Machine-learning estimates, not calculations

## Cu(111) [Fm$\bar{3}$m]/MoGe$_{2}$(100) [Pnma] stack
ML-predicted r2SCAN+rVV10 results
ideal work of separation (W$_{sep}$): 2.9 J/m²

## Ibam SiSe2(110) on I4/mcm AgAuF4(100)
ML-predicted r2SCAN+rVV10 results
ideal work of separation (W$_{sep}$): 0.3 J/m²

## Cr$_{5}$B$_{3}$(112) [I4/mcm]/Hf(10$\bar{1}$0) [P6$_{3}$/mmc] stack
ML-predicted r2SCAN+rVV10 results
ideal work of separation (W$_{sep}$): 5 J/m²

## Si$_{3}$N$_{4}$(10$\bar{1}$0) [P6$_{3}$/m]/RuAl$_{2}$(111) [Fddd] stack
ML-predicted r2SCAN+rVV10 results
ideal work of separation (W$_{sep}$): 2.7 J/m²

## Ca$_{3}$GeO(121) [Imma]/GaP(110) [F$\bar{4}$3m] stack
ML-predicted r2SCAN+rVV10 results
ideal work of separation (W$_{sep}$): 1.1 J/m²

## TiO(201) [C2/m]/BaZnF$_{4}$(010) [Cmc2$_{1}$] stack
ML-predicted r2SCAN+rVV10 results
remark: this method failed a lab check: work of separation
ideal work of separation (W$_{sep}$): 1.1 J/m²

## Cmce Ba5Sb4(100) on F-43m AlAs(100)
ML-predicted r2SCAN+rVV10 results
ideal work of separation (W$_{sep}$): 1.2 J/m²

## WN(10$\bar{1}$0) [P$\bar{6}$m2]/Gd$_{3}$GaO$_{6}$(110) [Cmc2$_{1}$] stack
ML-predicted r2SCAN+rVV10 results
remark: this method failed a lab check: work of separation
ideal work of separation (W$_{sep}$): 0.9 J/m²